A fitted model's guesses for real and hypothetical materials (not simulated directly).

- Ca3ZnO4 (space group #141): ML-r2SCAN+rVV10 static εr 24
- LaHfZnGa5O12 (space group #73): ML-r2SCANh static εr 17
- Ba3Fe10SnO20 (space group #12): ML-r2SCANh static εr 15
- MgFeGaSe4 (space group #91): ML-r2SCAN, with HSE06's ε∞ static εr 17
- Zr4Nb3VBi4Pb4O28 (space group P-1): ML-r2SCAN static εr 65
- SrMgZrTiS6 (space group #1): ML-r2SCANh static εr 33
- Bi3CoO6 (space group #36): ML-r2SCAN+U, with HSE06's ε∞ static εr 41
- Y2Ge2O7 (yttrium pyrogermanate) (space group #92): ML-r2SCAN static εr 11